Within ML-DFT-r2SCAN, Co3Zn4 [R-3m, #166] (remark: without LO-TO splitting) is found to have an ω_max(Γ) of 261 cm-1.

Within ML-r²SCAN+rVV10, Ba4GeAs4 [P-43n] (remark: without LO-TO splitting) is found to have an ω_max(Γ) of 226 cm-1.

Mg2Ni3B4Pd3 [P6_222, #180] was studied in ML-DFT-r2SCAN (remark: without LO-TO splitting), where its ω_max(Γ) equals 719 cm-1.

Mn2FeTaO6 [Pc, #7] was studied in ML-DFT-r2SCAN (remark: without LO-TO splitting), where its ω_max(Γ) equals 758 cm-1.

Within ML-r²SCAN+U, Li6CoBr8 [Fm-3m] (remark: without LO-TO splitting) is found to have an ω_max(Γ) of 311 cm-1.

Within ML-r²SCAN+U, K2NiW2O8 [P-1, #2] (remark: without LO-TO splitting) is found to have an ω_max(Γ) of 941 cm-1.

Within ML-DFT-r2SCAN, K5Na5Sb2W2S16 [P-4, #81] (remark: without LO-TO splitting) is found to have an ω_max(Γ) of 449 cm-1.

Within ML-HSEsol, CsCdP [P4/nmm, #129] (remark: without LO-TO splitting) is found to have an ω_max(Γ) of 255 cm-1.